Calculated results with some random noise added

crystal & system & functional & remark & trap level E_t − E_v (2+/+) [eV] \\
\hline
monoclinic HfO2 & complex of a Mg atom occupying a Hf lattice site and an Y atom occupying a Hf lattice site & approximate hybrid DFT (HSE06) & the host may rearrange around Mg_Hf–Y_Hf(+2); the host may rearrange around Mg_Hf–Y_Hf(+1) & 0.34 \\